Approximate values from a learned model for materials that may not exist (not simulated directly):

Calculations on single-layer WSi<sub>2</sub>N<sub>4</sub> supported on CoSi<sub>2</sub>(110) with ML-r²SCAN+rVV10 with HSE06 band edges (remark: this method failed a lab check) yield an n-type SBH of 1.78 eV. With ML-r²SCAN+rVV10, we obtain for the (14-50) surface plane of rhombohedral YBr<sub>3</sub> (yttrium bromide) in R-3, #148 (from the bulk band edges) an ionization potential (IP) of 7.77 eV.